Estimates from a network trained on simulations for materials that may not exist:

ML-DFT-r2SCAN gives LiSrYbAlGeSe2 (space group P63/mmc, hexagonal) a bulk modulus B0 of 51.1 GPa.

ML-DFT-r2SCAN gives TiIr2Ru2 (space group I4/mmm) a bulk modulus B0 of 303 GPa.